Rough figures, taken from calculations and perturbed at random.

For substitutional Te on Ge or Si sites at the Ge/Si(110) interface (impurity sheet density 1.59×10¹⁴ cm⁻²), the segregation energy (from the interior of Si) expected from approximate r2SCAN is about -0.10 eV.
Applied to the complex formed by a N-on-O substitution and a Ti-on-Ga substitution in monoclinic Ga₂O₃ (remark: at or just beyond a band edge in HSE06), approximate PBE0 gives the transition level below conduction band (0/-1) as -0.1 eV.
At the approximate r2SCAN+rVV10 with HSE06 band edges level, the electron barrier from the lower sheet into the upper for a CaFI/In2Se3-oct van der Waals heterostructure is about 3.41 eV.
Approximate r2SCAN puts the conduction band offset (Al0.5Ga0.5As less GaAs) for the Al₀.₅Ga₀.₅As/GaAs(001) interface at 0.29 eV.
The value we adopt for the approximate PBE0 transition level above valence band (0/-1) of the complex formed by a Hf-on-Al substitution and H in an interstitial position in theta-Al₂O₃ (C2/m) is 6.54 eV.
Q: What is the approximate HSE06+SOC shift of the electron barrier for the S-for-Si substitution at plane 2, site 1 (4-fold coordinated by Si) in a-Ti₀.₃₃Si₀.₆₇-on-Si contact sample 2? A: -0.76 eV.
Checked the approximate r2SCAN+rVV10 work of separation for Ni(100)/K₂S₃(010) (remark: this method failed a lab check: work of separation) and got 2.67 J/m².
Within approximate r2SCAN, the solute-vacancy binding energy (positive if they attract) for Vac_Ag-mediated Ti_Ag diffusion in Ag comes to 0.0 eV.
The transition level above valence band (+1/-1) obtained with approximate PBE0 for a Hf-on-La substitution in A-La₂O₃ is about 5.7 eV.
Note on C on O's site next to interstitial H in β-Ga2O3 (C2/m): metastable transition level above valence band (0/-1) with approximate r2SCAN is about 1.63 eV.
Method: approximate r2SCAN+rVV10 with HSE06 band edges; property: hole barrier from the lower sheet into the upper; structure: a WSe₂/SnS van der Waals heterostructure (remark: this method failed a lab check: barrier for holes); value: about -0.05 eV.
When C on O's site next to a vacancy of O in α-Al2O3 (R-3c) (remark: C_O–v_O(+4) may not be converged) is treated with approximate HSE06, the metastable transition level below conduction band (+4/+3) is about 6.10 eV.
The approximate r2SCAN value of the free energy of segregation to grain boundaries for Al with B in solid solution (600 K) is about -0.48 eV.
For reference, the approximate r2SCAN transition level above valence band (+5/+3) for the complex formed by a C-on-O substitution and a Sc-on-Zr substitution in monoclinic ZrO₂ (P2₁/c) (remark: C_O–Sc_Zr(+3) has rearranged away from the named sites) is 1.54 eV.
Estimated conduction offset (film less substrate) for Ia-3 Sc2O3(110) on P-4m2 AlGaAs2(112) [zincblende (110)] (approximate r2SCAN+rVV10 with HSE06 band edges): 0.88 eV.
The segregation energy (from the interior of Ge) that approximate r2SCAN assigns to Si₀.₅Ge₀.₅ on Ge(001) with a substitutional Te impurity (Ge or Si site) at the interface (impurity sheet density 0.78×10¹⁴ cm⁻²) (remark: the alloy is an ordered stand-in) is -0.08 eV.
The table lists the approximate r2SCAN transition level above valence band (0/-1) for the complex formed by As on a lattice site and the C self-interstitial in cubic diamond (C) as 3.4 eV.
For the complex formed by Bi on a lattice site and Bi on a lattice site in Ge, the approximate HSE06 binding energy (positive if they attract) (between neutral defects) is 0.39 eV.
